Surrogate-model predictions

When tetragonal LaOCl(001) on top of layered hexagonal MgMoN₂(101̄2) is calculated with surrogate r2SCAN+rVV10, the separation work is 0.81 J/m^2.

When Al(001) on a NiSi₂(111) substrate is calculated with surrogate r2SCAN+rVV10 (remark: this method has passed no lab check, and failed one on pairs that react), the ideal work of separation (W_sep) is 1.95 J/m^2.

We ran surrogate r2SCAN+rVV10 on cubic LaMg(110) on top of MgCu2-type ZrW₂(100) and found that its separation work is 2.97 J/m^2.

When cubic BaNbO₃(100) on top of cubic La(110) is calculated with surrogate r2SCAN+rVV10, the separation work is 2.52 J/m^2.

We ran surrogate r2SCAN+rVV10 on hexagonal Re(101̄0) on top of tetragonal TaTe₄(110) and found that its separation work is 1.98 J/m^2.

When rhombohedral CaPdF₆(112̄0) on top of orthorhombic Mg₂SiO₄(100) is calculated with surrogate r2SCAN+rVV10, the separation work is 0.92 J/m^2.

We ran surrogate r2SCAN+rVV10 on MAX-phase Ti₂GaN(101̄0) on top of zircon-type HfSiO₄(100) (remark: this method failed a lab check: work of separation) and found that its separation work is 0.79 J/m^2.

When rhombohedral RbHoSe₂(0001) on top of cubic Na₂Se(111) is calculated with surrogate r2SCAN+rVV10, the separation work is 0.5 J/m^2.

When Cd(0001) on MgGa2O4(001) (spinel structure) is calculated with surrogate r2SCAN+rVV10 (remark: this method failed a lab check: a work of adhesion's change between two substrates), the ideal work of separation (W_sep) is 0.47 J/m^2.

When P-62m Pd2Si(0001) on P63/mmc Hf(10-11) is calculated with surrogate r2SCAN+rVV10, the separation work is 4.08 J/m^2.

When Au(001) on a B-terminated MgB₂(101̄4) substrate is calculated with surrogate r2SCAN+rVV10 (remark: this method has passed no lab check, and failed one on pairs that react), the ideal work of separation (W_sep) is 2.45 J/m^2.

We ran surrogate r2SCAN+rVV10 on orthorhombic BaPd(010) on top of trigonal MgAl₂C₂(101̄1) (remark: this method failed a lab check: work of separation) and found that its separation work is 0.81 J/m^2.

We ran surrogate r2SCAN+rVV10 on Sr(111) on Ta-ended TaN(10−11) (tungsten carbide structure) (remark: this method has passed no lab check, and failed one on pairs that react) and found that its ideal work of separation (W_sep) is 1.98 J/m^2.

When Cu3Au-type HfIr₃(111) on top of orthorhombic NdBO₃(011) is calculated with surrogate r2SCAN+rVV10 (remark: this method failed a lab check: work of separation), the separation work is 1.52 J/m^2.

We ran surrogate r2SCAN+rVV10 on rhombohedral Y₂C(101̄4) on top of tetragonal Mo₅Ge₃(110) and found that its separation work is 2.63 J/m^2.

We ran surrogate r2SCAN+rVV10 on monoclinic Nb₆C₅(110) on top of hexagonal CdSe(101̄0) (remark: this method failed a lab check: work of separation) and found that its separation work is 1.69 J/m^2.

We ran surrogate r2SCAN+rVV10 on hexagonal YCu₅(0001) on top of orthorhombic PdSi(101) and found that its separation work is 2.96 J/m^2.

When Na(110) on a WO₃(001) substrate is calculated with surrogate r2SCAN+rVV10 (remark: this method failed a lab check: a work of adhesion's change between two substrates), the ideal work of separation (W_sep) is 1.83 J/m^2.

When Ba(110) on a Na₂O(110) substrate is calculated with surrogate r2SCAN+rVV10 (remark: this method failed a lab check: a work of adhesion's change between two substrates), the ideal work of separation (W_sep) is 0.83 J/m^2.

We ran surrogate r2SCAN+rVV10 on B1 KF(100) on top of cubic NaBr(100) and found that its separation work is 0.24 J/m^2.

We ran surrogate r2SCAN+rVV10 on face-centered cubic Al(111) on top of cubic SrTl(110) and found that its separation work is 1.39 J/m^2.

When Fe2P-type Pd₂Si(0001) on top of CaF2-type NiSi₂(111) is calculated with surrogate r2SCAN+rVV10, the separation work is 2.99 J/m^2.

When Pnma Ir3Si4(100) on R-3m Ca2PI(0001) is calculated with surrogate r2SCAN+rVV10 (remark: this method failed a lab check: work of separation), the separation work is 0.36 J/m^2.

When monoclinic HfSe₃(101̄) on top of hexagonal SrIn₂P₂(0001) is calculated with surrogate r2SCAN+rVV10, the separation work is 1.3 J/m^2.

When I-42d CuBSe2(101) on Pca21 ZrO2(210) is calculated with surrogate r2SCAN+rVV10, the separation work is 1.08 J/m^2.

When tetragonal HgCdTe₂(001) [zincblende (100)] on top of cubic KCl(100) is calculated with surrogate r2SCAN+rVV10, the separation work is 0.27 J/m^2.

When I41/amd YSi2(001) on Pnma GaO2H(100) is calculated with surrogate r2SCAN+rVV10 (remark: this method failed a lab check: work of separation), the separation work is 0.38 J/m^2.

When Fe(110) on a Ca-terminated CaTiO₃(010) substrate is calculated with surrogate r2SCAN+rVV10 (remark: this method failed a lab check: a work of adhesion's change between two substrates), the ideal work of separation (W_sep) is 1.37 J/m^2.

When cubic PdCu₃(110) on top of C49 HfGe₂(010) is calculated with surrogate r2SCAN+rVV10, the separation work is 3.53 J/m^2.

When I4/mmm Hf3Te2(001) on Fm-3m KF(100) is calculated with surrogate r2SCAN+rVV10 (remark: this method failed a lab check: work of separation), the separation work is 0.22 J/m^2.

We ran surrogate r2SCAN+rVV10 on tetragonal Nb₅Si₃(100) on top of HfO₂(001) (Pbca) (remark: this method failed a lab check: work of separation) and found that its separation work is 2.33 J/m^2.

We ran surrogate r2SCAN+rVV10 on P42/mnm RuO2(101) on I4/mmm TaNi2(110) and found that its separation work is 3.66 J/m^2.